| Crystal | Symmetry | Method | Maximum local moment m_max [μ_B] |
|---|---|---|---|
| FeCo5In2N2 | No. 139 | ML-r²SCAN | 3.0 |
| Cu2Ga2O5 | No. 10 | ML-r²SCAN | 0.6 |
| Ra2AcRuO6 | No. 12 | ML-r²SCAN | 1.6 |
| SrYMnTaO6 | No. 4 | ML-r²SCAN | 4 |